Estimated by a model fitted to DFT

zinc-blende GaSb, Zr(Ga) diffusing via V(Ga) carrying total charge +1 by surrogate r2SCAN -> migration enthalpy 1.87 eV